* Ti3Cu4 on AlP(001): ML-r2SCAN with HSE06 band edges (remark: this method failed a lab check) E_c − E_F at the interface 0.52 eV
* film of Ti3Ir on 3C-SiC(100): ML-r2SCAN with HSE06 band edges (remark: this method failed a lab check) E_c − E_F at the interface 0.22 eV
* film of TaPd2 on AlGaN2(0001): ML-r2SCAN with HSE06 band edges (remark: this method failed a lab check) E_c − E_F at the interface 1.40 eV
* film of VB2 on SiGe(110): ML-r2SCAN with HSE06 band edges (remark: this method failed a lab check) E_c − E_F at the interface 0.65 eV
* film of Hf2Pd on CdZnTe2(110): ML-r2SCAN with HSE06 band edges (remark: this method failed a lab check) E_c − E_F at the interface 0.35 eV
* film of ZrC on ZnO(10-10): ML-r2SCAN with HSE06 band edges (remark: this method failed a lab check) E_c − E_F at the interface -0.13 eV
* film of Sc3In on ZnSe(001): ML-r2SCAN with HSE06 band edges (remark: this method failed a lab check) E_c − E_F at the interface 0.56 eV
* film of ZrAg on diamond(100): ML-r2SCAN with HSE06 band edges (remark: this method failed a lab check) E_c − E_F at the interface 4.10 eV
* film of ZrNi on 6H-SiC(000-1): ML-r2SCAN with HSE06 band edges (remark: this method failed a lab check) E_c − E_F at the interface 1.44 eV
* film of VP on β-Ga2O3(001): ML-r2SCAN with HSE06 band edges (remark: this method failed a lab check) E_c − E_F at the interface 0.37 eV
* film of Ta3Sn on O-terminated diamond(110): ML-r2SCAN with HSE06 band edges (remark: this method failed a lab check) E_c − E_F at the interface 3.40 eV
* film of Y2In on ZnO(10-10): ML-r2SCAN with HSE06 band edges (remark: this method failed a lab check) E_c − E_F at the interface -0.19 eV
* Nb on SiGe(001): ML-r2SCAN with HSE06 band edges (remark: this method failed a lab check) E_c − E_F at the interface 0.54 eV
* film of Nb3Au2 on SiGe(110): ML-r2SCAN with HSE06 band edges (remark: this method failed a lab check) E_c − E_F at the interface 0.63 eV
* RuB2 on Ge(110): ML-r2SCAN with HSE06 band edges (remark: this method failed a lab check) E_c − E_F at the interface 0.54 eV
* film of YB2 on O-terminated diamond(100): ML-r2SCAN with HSE06 band edges (remark: this method failed a lab check) E_c − E_F at the interface 3.65 eV
* film of TiNi on 4H-SiC(000-1): ML-r2SCAN with HSE06 band edges (remark: this method failed a lab check) E_c − E_F at the interface 1.12 eV
* Y5Ge3 on 6H-SiC(000-1): ML-r2SCAN with HSE06 band edges (remark: this method failed a lab check) E_c − E_F at the interface 1.76 eV
* Ta2Si on O-terminated diamond(110): ML-r2SCAN with HSE06 band edges (remark: this method failed a lab check) E_c − E_F at the interface 3.17 eV
* film of PdSn4 on InGaP2(001): ML-r2SCAN with HSE06 band edges (remark: this method failed a lab check) E_c − E_F at the interface 0.91 eV
* film of HfGe2 on O-terminated diamond(100): ML-r2SCAN with HSE06 band edges (remark: this method failed a lab check) E_c − E_F at the interface 2.99 eV
* film of HfGe on β-Ga2O3(001): ML-r2SCAN with HSE06 band edges (remark: this method failed a lab check) E_c − E_F at the interface -0.05 eV
* film of ZrGa2 on InAlP2(001): ML-r2SCAN with HSE06 band edges (remark: this method failed a lab check) E_c − E_F at the interface 0.98 eV
* film of ErGa3 on AlN(10-10): ML-r2SCAN with HSE06 band edges (remark: this method failed a lab check; 4f levels left out) E_c − E_F at the interface 2.35 eV